niobium cadmium selenide (Nb2Cd3Se8) in P2221, no. 17 | ML-r²SCAN | average LTC at 300 K excluding isotope scattering, from r2SCAN Boltzmann transport calculations 1.31 W/(m K)
MgSe2 in Pnnm, at 300 K | ML-r²SCAN | isotopically pure lattice thermal conductivity 6.9 W/(m K)
ordered ZrTe0.5S1.5 in Pnma, no. 62, 300 K | ML-r2SCAN+rVV10 | isotopically pure lattice thermal conductivity 4.9 W/(m K)
cesium lithium cadmium telluride (CsLiCdTe2) in I-4m2, no. 119, temperature: 300 | ML-r2SCAN+rVV10 | average LTC at 300 K excluding isotope scattering, from r2SCAN Boltzmann transport calculations 1.22 W/(m K)
strontium sulfide (Sr3S14) in P21/c, no. 14, 300 K | ML-r²SCAN | isotopically pure lattice thermal conductivity 0.49 W/(m K)
WK8I4O5 in I4/mmm, no. 139, 300 K | ML-r²SCAN | isotopically pure lattice thermal conductivity 0.65 W/(m K)
potassium neptunium oxide (KNp4O12) in C2/m, no. 12, 300 K | ML-r²SCAN | isotopically pure lattice thermal conductivity 2.76 W/(m K)